Estimated by a model fitted to DFT

ML-estimated r2SCAN+rVV10 run on cubic Cu3TaTe4(110) deposited on rhombohedral NaHF2(01-12) finished: ideal work of separation = 0.3 J m-2
ML-estimated r2SCAN+rVV10 run on trigonal CaMg2N2(0001) deposited on cubic BaSnO3(100) finished: ideal work of separation = 2 J m-2
ML-estimated r2SCAN+rVV10 run on monoclinic Pt6Si5(001) deposited on hexagonal Cd(0001) finished: ideal work of separation = 2 J m-2
ML-estimated r2SCAN+rVV10 run on orthorhombic CdP2(100) deposited on cubic KTaO3(110) finished: ideal work of separation = 0.9 J m-2
ML-estimated r2SCAN+rVV10 run on trigonal TiSe2(0001) deposited on tetragonal PbF4(001) (remark: this method failed a lab check: work of separation) finished: ideal work of separation = 0.3 J m-2
ML-estimated r2SCAN+rVV10 run on hexagonal Ta2GaC(0001) deposited on hexagonal YSi2(11-20) finished: ideal work of separation = 3.4 J m-2
ML-estimated r2SCAN+rVV10 run on cubic NbRh3(110) deposited on tetragonal Nb3Si2(110) finished: ideal work of separation = 5.4 J m-2
ML-estimated r2SCAN+rVV10 run on Fm-3m Au(111) on I4/mmm Ba2HfS4(001) (remark: this method failed a lab check: work of separation) finished: ideal work of separation = 0.8 J m-2
ML-estimated r2SCAN+rVV10 run on tetragonal Pd4Se(110) deposited on cubic YPt2(100) finished: ideal work of separation = 4.2 J m-2
ML-estimated r2SCAN+rVV10 run on Pnma Ca2Si(100) on I4/mmm CaO2(001) finished: ideal work of separation = 2.8 J m-2
ML-estimated r2SCAN+rVV10 run on interface between AgMg(110) and wurtzite-structured BeO(11−20) (remark: this method failed a lab check: a work of adhesion's change between two substrates) finished: ideal work of separation = 0.5 J m-2
ML-estimated r2SCAN+rVV10 run on hexagonal Ta2GaC(0001) deposited on monoclinic Te2O5(001) (remark: this method failed a lab check: work of separation) finished: ideal work of separation = 3.6 J m-2
ML-estimated r2SCAN+rVV10 run on tetragonal Ba4As2O(110) deposited on orthorhombic CsO(010) finished: ideal work of separation = 0.5 J m-2
ML-estimated r2SCAN+rVV10 run on hexagonal YbSi2(11-21) deposited on tetragonal HfH2(101) finished: ideal work of separation = 1.9 J m-2
ML-estimated r2SCAN+rVV10 run on orthorhombic Ru5Si3(110) deposited on cubic HfIr3(100) finished: ideal work of separation = 5 J m-2
ML-estimated r2SCAN+rVV10 run on cubic Ac(100) deposited on cubic ScNi2(110) finished: ideal work of separation = 2.8 J m-2